Q: What does an ML model of a dielectric-dependent hybrid + spin-orbit coupling give for the SrxPb1−xTiO3 (x = 0.5)/NaSbO3 interface, strained to AgTaO3 (001) (remark: this method failed a lab check)?
A: The CBO (NaSbO3 relative to Sr0.5Pb0.5TiO3) is -1.3 eV.

Q: What does an ML model of a dielectric-dependent hybrid + spin-orbit coupling give for the LaScxIn1−xO3 (x = 0.25)/SrHfxSn1−xO3 (x = 0.75) interface, strained to SrHf0.75Ti0.25O3 (001) (remark: this method failed a lab check)?
A: The CBO (SrHf0.75Sn0.25O3 relative to LaSc0.25In0.75O3) is 0.5 eV.

Q: What does an ML model of a dielectric-dependent hybrid + spin-orbit coupling give for β-Al0.25In0.25Ga1.5O3/β-Al0.75Ga1.25O3 on β-Al0.5In0.25Ga1.25O3(010) (remark: this method failed a lab check)?
A: The CBO (β-Al0.75Ga1.25O3 relative to β-Al0.25In0.25Ga1.5O3) is 0.8 eV.

Q: What does an ML model of a dielectric-dependent hybrid + spin-orbit coupling give for KTaO3/PbSnO3 on Ba0.5Pb0.5Sn0.5Ti0.5O3(001) (remark: this method failed a lab check)?
A: The CBO (PbSnO3 relative to KTaO3) is -0.1 eV.

Q: What does an ML model of a dielectric-dependent hybrid + spin-orbit coupling give for the β-(AlxGa1−x)2O3 (x = 0.625)/β-AlxIn1−xGaO3 (x = 0.75) interface, strained to β-InGaSe3 (010) (remark: this method failed a lab check)?
A: The CBO (β-Al0.75In0.25GaO3 relative to β-Al1.25Ga0.75O3) is -0.6 eV.

Task: estimate the ML model of a dielectric-dependent hybrid + spin-orbit coupling result for the KxAg1−xNbO3 (x = 0.5)/CaZrxSn1−xO3 (x = 0.5) interface, strained to KTa0.5Nb0.5O3 (001) (remark: this method failed a lab check).
Answer: CBO (CaZr0.5Sn0.5O3 relative to K0.5Ag0.5NbO3) 3.0 eV

Q: What does an ML model of a dielectric-dependent hybrid + spin-orbit coupling give for the KTaxNb1−xO3 (x = 0.75)/CaSnO3 interface, strained to SrZrO3 (001) (remark: this method failed a lab check)?
A: The CBO (CaSnO3 relative to KTa0.75Nb0.25O3) is 0.3 eV.

Q: What does an ML model of a dielectric-dependent hybrid + spin-orbit coupling give for Y0.5Bi0.5Ga0.25Lu0.75O3/AgTa0.25Nb0.75O3 on SrHf0.25Ti0.75O3(001) (remark: this method failed a lab check)?
A: The CBO (AgTa0.25Nb0.75O3 relative to Y0.5Bi0.5Ga0.25Lu0.75O3) is -2.0 eV.

Q: What does an ML model of a dielectric-dependent hybrid + spin-orbit coupling give for the AgNbO3/CaZrO3 interface, strained to Sr0.5Ca0.5Hf0.25Sn0.75O3 (001) (remark: this method failed a lab check)?
A: The CBO (CaZrO3 relative to AgNbO3) is 2.7 eV.

Q: What does an ML model of a dielectric-dependent hybrid + spin-orbit coupling give for the SrZrO3/KSbO3 interface, strained to PbSnO3 (001) (remark: this method failed a lab check)?
A: The CBO (KSbO3 relative to SrZrO3) is -4.0 eV.

Task: estimate the ML model of a dielectric-dependent hybrid + spin-orbit coupling result for β-Al1.5In0.5O3/β-Al1.5Ga0.5O3 on β-Al0.75In0.25GaO3(001) (remark: this method failed a lab check).
Answer: CBO (β-Al1.5Ga0.5O3 relative to β-Al1.5In0.5O3) 0.4 eV

Task: estimate the ML model of a dielectric-dependent hybrid + spin-orbit coupling result for SrHf0.5Ti0.5O3/CaHf0.25Ti0.75O3 on KTa0.5Sb0.5O3(001) (remark: this method failed a lab check).
Answer: CBO (CaHf0.25Ti0.75O3 relative to SrHf0.5Ti0.5O3) -0.6 eV